crystal, symmetry, functional, index of refraction along c at a wavelength of 589 nm
BaCaAg2Te2F2, "P-1, triclinic", ML-r2SCAN shifted to the HSE06 gap, 2.65
C14H9CuN6Au, "Ama2, orthorhombic", ML-r2SCAN+rVV10 shifted to the HSE06 gap, 1.86
CuNiSnTe4O14, Ima2, ML-r2SCAN shifted to the HSE06 gap, 2.19
Li6BP3Br3N7, I4/m, ML-r2SCAN shifted to the HSE06 gap, 1.89
Na3FePd2O6, "P-1, triclinic", ML-r2SCAN+U shifted to the HSE06 gap, 2.41
BaSrPdO3, "C2/m, monoclinic", ML-r2SCAN shifted to the HSE06 gap, 2.19
CaGdAgTeS2, "Cmcm, orthorhombic", ML-r2SCAN+rVV10 shifted to the HSE06 gap, 2.91
K2NaCl2F2, Cmce, ML-r2SCAN shifted to the HSE06 gap, 1.72
YCuSnO2S, "Cmcm, orthorhombic", ML-r2SCAN shifted to the HSE06 gap, 2.80
wurtz-stannite Ag2CdGeS4, -, ML-r2SCAN shifted to the HSE06 gap, 2.69
NaRuO(P2O7), "P212121, orthorhombic", ML-r2SCAN+U shifted to the HSE06 gap, 2.48
Mg2LiI6, "P-31m, trigonal", ML-r2SCAN+U+rVV10 shifted to the HSE06 gap, 2.15
Sr2ZnSe3, "Pnma, orthorhombic", ML-r2SCAN shifted to the HSE06 gap + SOC, 2.51
CsNp(PO4)2, "P-3, trigonal", ML-r2SCAN shifted to the HSE06 gap, 1.78
Rb4PoTe, P4/mmm, ML-r2SCAN+rVV10 shifted to the HSE06 gap, 2.11
Ba3In2Se6, "C2/c, monoclinic", ML-r2SCAN+rVV10 shifted to the HSE06 gap, 2.58
SrAg2(CO3)2, R-3, ML-r2SCAN shifted to the HSE06 gap, 1.65
GdScSeO6, "Cm, monoclinic", ML-r2SCAN+U shifted to the HSE06 gap, 1.99
Cs2MgI2Cl2, "I4/mmm, tetragonal", ML-r2SCAN+rVV10 shifted to the HSE06 gap, 1.86
LaBiOSe2, P4/nmm, ML-r2SCAN shifted to the HSE06 gap + SOC, 3.26
Ag4Hg2SeSBr4, "Pca21, orthorhombic", ML-r2SCAN+rVV10 shifted to the HSE06 gap, 2.55
Ba3SrTa2TeO12, "R3m, rhombohedral", ML-r2SCAN shifted to the HSE06 gap, 2.04
K2LiNp3O12, R-3m, ML-r2SCAN shifted to the HSE06 gap + SOC, 2.03
K6Mn2Hg3Ge3Te14, "P-1, triclinic", ML-r2SCAN+rVV10 shifted to the HSE06 gap, 3.33
Sr5Li2Se2O4, "P-3, trigonal", ML-r2SCAN+rVV10 shifted to the HSE06 gap, 2.04
BeBAs3H4O7, "P1, triclinic", ML-r2SCAN+rVV10 shifted to the HSE06 gap, 1.74
K2RbVS4, "I-42m, tetragonal", ML-r2SCAN+rVV10 shifted to the HSE06 gap, 2.38
BaCO3, "Pnma, orthorhombic", ML-r2SCAN shifted to the HSE06 gap, 1.65
Ho2Si2O7, "Pnma, orthorhombic", ML-r2SCAN shifted to the HSE06 gap, 1.74
AgAlCl4, "P-42c, tetragonal", ML-r2SCAN shifted to the HSE06 gap, 1.71
Ag2RbTaTe4, "I-42m, tetragonal", ML-r2SCAN+rVV10 shifted to the HSE06 gap, 3.50
C6H10N4O, P3121, ML-r2SCAN shifted to the HSE06 gap, 1.70